Neural-network predictions for real and hypothetical materials (not first-principles results):

With ML-HSE06, we obtain for triclinic Cd7Sn8OsF40 in P-1, no. 2 an estimated energy gap of 1.83 eV.
Calculations on monoclinic InWO4 in C2/m, no. 12 with ML-HSE06 yield an estimated energy gap of 2.00 eV.
With ML-HSE06, we obtain for triclinic C12H11F3N6 in P-1, no. 2 an estimated energy gap of 4.51 eV.
With ML-GW (G0W0 from r2SCAN), we obtain for Ba2HgGeS4 in I-42m an estimated energy gap of 2.68 eV.
Calculations on hexagonal Al2O2(TeO3) in P6_3/m, no. 176 with ML-QSGW yield an estimated energy gap of 7.15 eV.
Calculations on monoclinic Zr2Ti3Al2O13 in C2/c, no. 15 with ML-HSE06 yield an estimated energy gap of 4.49 eV.
Calculations on K2CaZrTe4 in P2/m with ML-HSE06 yield an estimated energy gap of 0.77 eV.
Calculations on triclinic Pr3Lu2NbB2O13 in P1, no. 1 with ML-HSE06 (remark: 4f levels left out) yield an estimated energy gap of 4.79 eV.
Calculations on monoclinic FrLi5(BO3)2 in C2/c, no. 15 with ML-HSE06 yield an estimated energy gap of 5.94 eV.
With ML-HSE06, we obtain for cubic Rb2KInCl6 in Fm-3m, no. 225 an estimated energy gap of 5.10 eV.
Calculations on tetragonal Zn2GeSiP4 in I-4, no. 82 with ML-DD-RSH-CAM with spin-orbit coupling yield an estimated energy gap of 1.87 eV.
Calculations on BaIn(BO3)F2 in P-62c with ML-GW (G0W0 from r2SCAN) yield an estimated energy gap of 6.92 eV.
Calculations on Rb3KOs2O8 in P-3m1 with ML-HSE06 yield an estimated energy gap of 2.47 eV.
Calculations on orthorhombic BaCuVS3 in Cmcm, no. 63 with ML-HSE06 yield an estimated energy gap of 0.97 eV.
With ML-HSE06, we obtain for orthorhombic RbNaCuZn6 in Cmmm, no. 65 an estimated energy gap of 0.00 eV.
Calculations on LaCuCaS3 in Pbcn with ML-HSE06 yield an estimated energy gap of 2.20 eV.